Predictions of a model fitted to DFT for known or invented materials (not calculations).

We ran ML-r²SCAN on Ni₃Ga₅ScMg₃Sr (P-3m1) and found that its enthalpy of formation is -0.40 eV atom⁻¹.